Rough figures, taken from calculations and perturbed at random.

With the approximate PBE0 functional, the binding energy (positive if they attract) (C_O(0) + F_O(+1) → C_O–F_O(+1)) for carbon at the oxygen position adjacent to fluorine at the oxygen position in ferroelectric orthorhombic HfO2 works out to about -0.37 eV.
The predicted migration barrier (in all three dimensions) for interstitial hydrogen diffusion in zinc blende GaSb (singly negative), using approximate DFT (r2SCAN), is about 0.7 eV.
The approximate hybrid DFT (HSE06) value of the transition level above valence band (+1/0) for scandium at the hafnium position adjacent to hydrogen in an interstitial position in monoclinic HfO2 (P2_1/c, no. 14) is 0.32 eV.
Approximate r²SCAN+rVV10 with HSE06 band edges puts the valence offset (film less substrate) for cubic AlAs(110) on top of rhombohedral Ga7Te10(01-12) at -0.5 eV.
For reference, the approximate DFT (r2SCAN) migration barrier (in all three dimensions) for interstitial bromine diffusion in zinc blende ZnS (singly positive) is about 0.77 eV.
According to approximate DFT (r2SCAN), the lowest energy found relative to the nearest pair (charge 0, 3.23 Å apart) for silver at the zinc position adjacent to fluorine at the oxygen position in B4 ZnO equals 0.59 eV.
Modelling F on O's site next to N on O's site in HfZrO4 (Pc, an ordered alloy) (remark: the host may rearrange around F_O–N_O(+6); F_O–N_O(+6) may not be converged) with approximate hybrid DFT (HSE06), one finds that the metastable transition level below conduction band (+6/+5) is 4.3 eV.
Modelling R-3m KErTe2(10-14) on I-42d SiO2(101) (remark: 4f levels left out) with approximate r²SCAN+rVV10 with HSE06 band edges, one finds that the conduction offset (film less substrate) is -2.0 eV.
With the approximate r²SCAN with HSE06 band edges functional, the hole barrier for AuCu on ZnTe(110) (remark: this method failed its lab check) works out to 1.0 eV.
The approximate r²SCAN+rVV10 with HSE06 band edges data give the valence offset (film less substrate) for Pm-3m Sr3BiN(100) on P21/c TaON(100) as about 1.9 eV.
